The following values are all machine-learning estimates of the named functional's results, rather than calculations or measurements. Some random noise has been added.

If surrogate r2SCAN is used for Te on a host lattice site at the interface of NiGa on SiGe(001) (remark: an idealized interface), the resulting segregation energy (minimum dopant energy over interface sites minus its energy within the semiconductor) is -2.1 eV.
Modelling Sb occupying one Si site placed at the amorphous Y0.9Hf0.1O1.55-on-SiGe3(001) interface (remark: an idealized interface; a learned potential made the glass) with surrogate r2SCAN, one finds that the interface segregation energy (referenced to the dopant inside the semiconductor, negative if the best interface site attracts it) is -0.7 eV.
The surrogate r2SCAN result for the energy of segregation (dopant at the optimal interface site minus dopant in the semiconductor) of the Zr interstitial where NbN (rock salt) meets Ge(110) (remark: an idealized interface) is -4.0 eV.
Question: For an interface between Mg and Si(001) containing Na at an interstitial site (remark: an idealized interface), what is the interfacial segregation energy in surrogate r2SCAN? Answer: -0.3 eV.
Using surrogate r2SCAN, we find that the energy of segregation (dopant at the optimal interface site minus dopant in the semiconductor) for CoSi2 (fluorite type) on Ge(110) with a single Cu interstitial at the interface (remark: an idealized interface) is -1.4 eV.
We consider the Sc interstitial at the interface of Mo3Ga (relaxed from COD 4003990) on Si(110) (remark: an idealized interface), for which the surrogate r2SCAN minimum segregation energy (interface minus semiconductor interior, at the most favourable site) is -2.0 eV.
